Provenance: each value below was estimated by a machine-learned model emulating the named method, and none was calculated or measured. Some random noise has been added.

The predicted segregation energy per dopant atom for a substitutional Te atom at the buried interface of ZrMo2 (relaxed from COD 1522745)-covered Si(111) (remark: an idealized interface), using ML-estimated r2SCAN, is about -1.8 eV.
The dopant segregation energy (best interface site relative to the semiconductor interior, negative if the interface is preferred) for the Rh2Sb (relaxed from COD 7222905)/Si(110) interface with a single Be atom replacing Si (remark: an idealized interface), according to ML-estimated r2SCAN, is about -1.6 eV.
ML-estimated r2SCAN predicts the interface segregation energy (lowest-energy interface site minus semiconductor bulk site) for the Bi_Si substitutional defect at the RhIn/Si(001) interface (remark: an idealized interface) to be -0.79 eV.
The dopant segregation energy (best interface site relative to the semiconductor interior, negative if the interface is preferred) that ML-estimated r2SCAN assigns to one As atom in place of a host Si atom at the interface between Pb and SiGe(110) (remark: an idealized interface) is -1.06 eV.
We consider a substitutional N atom in the interfacial region of Mo3Si (A15)/Si(110) (remark: an idealized interface), for which the ML-estimated r2SCAN segregation energy (minimum dopant energy over interface sites minus its energy within the semiconductor) is -2.83 eV.
According to ML-estimated r2SCAN, the segregation energy per dopant atom for a single Te atom replacing Si at the junction of amorphous Ta0.6Si0.4O2.3 and Si(001) (remark: an idealized interface; a learned potential made the glass) equals -0.71 eV.
